A fitted model's guesses for possibly hypothetical materials (not calculations):

Within ML-r²SCAN+rVV10, La2Tm2MnAl2InS12 (P21/c) (remark: without LO-TO splitting) is found to have a highest phonon wavenumber at q = 0 (without LO–TO splitting) of 474 cm^-1.
silicon phosphide (P63/mmc) was studied in ML-r²SCAN (remark: without LO-TO splitting), where its highest phonon wavenumber at q = 0 (without LO–TO splitting) equals 552 cm^-1.
Sr3PdSi2 (P21/c) was studied in ML-r²SCAN (remark: without LO-TO splitting), where its highest phonon wavenumber at q = 0 (without LO–TO splitting) equals 318 cm^-1.
Rb2ZnO2 (Ibam) was studied in ML-r²SCAN (remark: without LO-TO splitting), where its highest phonon wavenumber at q = 0 (without LO–TO splitting) equals 496 cm^-1.
Within ML-r²SCAN, NaMgP6SCl13 (Pnma) (remark: without LO-TO splitting) is found to have a highest phonon wavenumber at q = 0 (without LO–TO splitting) of 602 cm^-1.
CsNdZnTe3 (Cmcm) was studied in ML-r²SCAN+rVV10 (remark: without LO-TO splitting), where its highest phonon wavenumber at q = 0 (without LO–TO splitting) equals 183 cm^-1.
Ba5Ti3Ge8O24 (C2/m) was studied in ML-r²SCAN (remark: without LO-TO splitting), where its highest phonon wavenumber at q = 0 (without LO–TO splitting) equals 880 cm^-1.
Within ML-HSEsol, ordered Cd0.75Mg0.25Te (P-43m) (remark: without LO-TO splitting) is found to have a highest phonon wavenumber at q = 0 (without LO–TO splitting) of 252 cm^-1.
Sr2ZnO2I2 (C2/m) was studied in ML-HSEsol (remark: without LO-TO splitting), where its highest phonon wavenumber at q = 0 (without LO–TO splitting) equals 647 cm^-1.
Within ML-r²SCAN+U, Ca2AlTaO6 (I4/mmm) (remark: without LO-TO splitting) is found to have a highest phonon wavenumber at q = 0 (without LO–TO splitting) of 891 cm^-1.
Within ML-r²SCAN+U, SnV3In8 (P1) (remark: without LO-TO splitting) is found to have a highest phonon wavenumber at q = 0 (without LO–TO splitting) of 244 cm^-1.
Within ML-r²SCAN, Sr4MnSi3O12 (P-1) (remark: without LO-TO splitting) is found to have a highest phonon wavenumber at q = 0 (without LO–TO splitting) of 1040 cm^-1.
CsK3Ac3YF16 (C2/c) was studied in ML-r²SCAN (remark: without LO-TO splitting), where its highest phonon wavenumber at q = 0 (without LO–TO splitting) equals 426 cm^-1.
RbEr2CuS4 (Cmcm) was studied in ML-r²SCAN (remark: without LO-TO splitting), where its highest phonon wavenumber at q = 0 (without LO–TO splitting) equals 337 cm^-1.
MnTi2O5 (C2/c) was studied in ML-r²SCAN+U (remark: without LO-TO splitting), where its highest phonon wavenumber at q = 0 (without LO–TO splitting) equals 758 cm^-1.
Within ML-r²SCAN, Sr6Ca4Al10O25 (P-1) (remark: without LO-TO splitting) is found to have a highest phonon wavenumber at q = 0 (without LO–TO splitting) of 898 cm^-1.